Machine-learning estimates, not calculations

When Ta in interstitial configuration in the +1 charge state in AlN in P63mc (wurtzite) is calculated with surrogate HSE06, the long-range migration barrier is 2.1 eV.

We ran ML-estimated HSE06 on substitutional Ga on the Zr site next to As substituting for Zr in Hf0.5Zr0.5O2 in hafnia's polar orthorhombic form, with Hf and Zr in alternate (001) planes and found that its energy gain upon As_Zr(+1) + Ga_Zr(0) → As_Zr–Ga_Zr(+1) is 0.4 eV.

When a nearest-neighbor pair of P at a Si site and B on the Si site in zinc-blende SiGe (an ordered alloy) is calculated with ML-predicted HSE06, the complex binding energy for total charge 0 is 0.28 eV.

When Ga at an Y site paired with a Na_Y substitution in bixbyite Y2O3 is calculated with surrogate HSE06 (remark: shallow levels aren't counted), the ε(0/-1) referenced to the valence band edge is 1.32 eV.

We ran surrogate HSE06 on P on Sb's site next to interstitial N in zinc-blende GaSb (remark: shallow levels aren't counted) and found that its E(+1/-1) − E_VBM is 0.2 eV.

We ran ML-predicted HSE06 on a single Ni interstitial next to Y on the Cd sublattice in cubic CdTe and found that its neutral binding energy is 0.1 eV.

We ran ML-predicted HSE06 on the 1NN complex of an extra Ni atom between lattice sites with H at an interstitial site in monoclinic ZrO2 (remark: shallow levels aren't counted) and found that its +3/+2 level relative to the VBM is 2.08 eV.

We ran estimated HSE06 hybrid DFT on P on C's site next to interstitial vanadium (V, which isn't a vacancy) in C in Fd-3m and found that its binding energy of the complex (Fermi energy at mid-gap, isolated defects minus complex) is -0.23 eV.

We ran ML-predicted HSE06 on one F atom in an interstitial position directly beside an extra B atom between lattice sites in cubic BN and found that its binding energy (positive if they attract) (B_i(-1) + F_i(-1) → B_i–F_i(-2)) is 0.75 eV.

We ran ML-estimated HSE06 on As on Ge's site next to interstitial vanadium (V, which isn't a vacancy) in diamond-cubic Ge in Fd-3m and found that its complex binding energy (neutral defects, positive means attraction) is 0.44 eV.

When the Sc_Hf-Ta_Hf complex in monoclinic HfO2 is calculated with ML-predicted HSE06 (remark: shallow levels aren't counted), the transition level below conduction band (-1/-2) is 0.3 eV.

When B on the Ga site paired with Fe replacing a Ga atom in β-Ga2O3 is calculated with ML-predicted HSE06 (remark: shallow levels aren't counted), the transition level above valence band (+1/0) is 0.8 eV.

When the Be-on-Al substitution directly beside Li on the Al sublattice in α-Al2O3 is calculated with estimated HSE06 (remark: shallow levels aren't counted), the -2/-3 level relative to the VBM is 2.56 eV.

We ran ML-HSE06 on Nb on the Si sublattice next to an interstitial O atom in α-quartz SiO2 (remark: shallow levels aren't counted) and found that its +1/0 ionization level above the VBM is 2.18 eV.

We ran estimated HSE06 on Ca on Sc's site next to interstitial H in bixbyite Sc2O3 and found that its pair binding energy at total charge 0 is 0.44 eV.

We ran ML-estimated r2SCAN on P(i) in charge state -1 in Cu2O in Pn-3m (cuprite) and found that its energy barrier for diffusion (excluding formation) is 0.97 eV.